{"formula": "FeZn/Al2O3 interface", "xc": "ML-r²SCAN", "remark": "a learned potential made the glass; this method failed a lab check", "metal gate effective work function [eV]": 3.82}
{"formula": "Ag(001)/rutile-type GeO2(110) interface", "xc": "ML-r2SCAN+rVV10 with HSE06 band edges", "Schottky barrier height for electrons [eV]": 0.42}
{"formula": "YHfZr4GeTaO16", "sg": "P-42m", "case": "(110) surface", "xc": "ML-r²SCAN", "surface energy γ [J m-2]": 1.51}
{"formula": "YHf5Sc3Ge8Te3Se21", "sg": "R3m", "case": "(01-15) surface", "xc": "ML-r²SCAN", "VBM depth below vacuum [eV]": 5.06}
{"formula": "Pt-Ru-Cd compound Pt2RuCd", "sg": "R-3m, rhombohedral", "case": "(0001)-oriented surface", "xc": "ML-RPBE", "H adsorption energy (RPBE) [eV]": -0.16}
{"formula": "V2S", "sg": "P4/nmm", "xc": "ML-r²SCAN", "estimated band gap Eg [eV]": 0.00}
{"formula": "Te0.39Sb0.28As0.14Si0.14Se0.05 glass", "xc": "an ML model of a learned potential", "density ρ [g/cm^3]": 5.19}
{"formula": "Hf0.6Na0.4O1.4 glass", "xc": "ML-r2SCAN with HSE06's shift", "remark": "a learned potential made the glass; this method failed a lab check", "estimated optical band gap Eg from the Tauc plot [eV]": 5.41}
{"formula": "PdGe(011) contact on BeO2H2(001)", "xc": "ML-r2SCAN+rVV10 with HSE06 band edges", "remark": "this method failed a lab check", "Schottky barrier height for electrons [eV]": 2.50}
{"formula": "Sc5TiRh6", "sg": "Cmmm", "xc": "ML-r²SCAN", "estimated band gap Eg [eV]": 0.00}
{"formula": "PbHBrF2", "sg": "P2_1/m, monoclinic", "xc": "ML-r²SCAN", "hole effective mass mh* [m_e]": 1.29}
{"formula": "MnZnH21C15N4Cl5", "sg": "P1", "xc": "ML-r2SCAN+rVV10", "average electron effective mass [m_e]": 10.2}